ML-estimated formation enthalpy of Ce2Na2Sb4S9 is -1.14 eV/atom at RT.